ML-DFT-HSE06 predicts that B vacancy in MgAlBO4 (P21/m) (remark: further charges may be stable) has a donor level (+1/0) above Ev of 1.49 eV.

ML-DFT-HSE06 gives a Bi-on-La antisite (Bi_La) in orthorhombic LaBiTe3 (#62) (remark: further charges may be stable) a donor level (+1/0) above Ev of 0.01 eV.

ML-DD-RSH-CAM predicts that a F-for-O substitution (F_O) in rhombohedral Ba7HfB6O18 (#148) (remark: further charges may be stable) has a donor level (+1/0) above Ev of 6.32 eV.

ML-r2SCAN with HSE06 band edges gives Zn on Sb's site in Nb2Ir2GaSb (I-42d) (remark: further charges may be stable) a donor level (+1/0) above Ev of 0.02 eV.